Estimated by a model fitted to DFT

## La(111) on MoB(112) (α-MoB structure)
ML-r²SCAN+rVV10 results
remark: this method has passed no lab check, and failed one on pairs that react
ideal work of separation: 3.14 J m⁻²

## Fd-3m YRh2(110) on Cmcm Ta3N5(001)
ML-r²SCAN+rVV10 results
remark: this method failed a lab check: work of separation
ideal work of separation: 2.61 J m⁻²

## Th2N2Te (101) (I4/mmm)/BaS3 (101) (P-42_1m)
ML-r²SCAN+rVV10 results
ideal work of separation: 0.83 J m⁻²

## Mo2C (010) (Pbcn)/Pd2B (010) (Pnnm)
ML-r²SCAN+rVV10 results
ideal work of separation: 3.32 J m⁻²

## YNi2 (111) (Fd-3m)/TiB2 (10-11) (P6/mmm)
ML-r²SCAN+rVV10 results
ideal work of separation: 3.46 J m⁻²

## I41/amd Mo2N(100) on P63/mmc PtSn(10-10)
ML-r²SCAN+rVV10 results
ideal work of separation: 2.29 J m⁻²

## NiMnSb (110) (F-43m)/Si2CN4 (100) (Aea2)
ML-r²SCAN+rVV10 results
remark: this method failed a lab check: work of separation
ideal work of separation: 1.3 J m⁻²

## Sc-terminated ScB2 (0001)/AgMg (110) interface
ML-r²SCAN+rVV10 results
remark: this method has passed no lab check, and failed one on pairs that react
ideal work of separation: 2.29 J m⁻²

## TmAu (100) (Pm-3m)/Sr2Si (001) (Pnma)
ML-r²SCAN+rVV10 results
remark: this method failed a lab check: work of separation
ideal work of separation: 1.77 J m⁻²

## NiSb2 (010) (Pnnm)/YGe3 (001) (Cmcm)
ML-r²SCAN+rVV10 results
ideal work of separation: 1.3 J m⁻²

## Ag (110) (Fm-3m)/GaAs (100) (F-43m)
ML-r²SCAN+rVV10 results
remark: this method failed a lab check: work of separation
ideal work of separation: 1.43 J m⁻²

## P-3m1 HfTe2(0001) on P4/mmm CuAu(110)
ML-r²SCAN+rVV10 results
ideal work of separation: 0.9 J m⁻²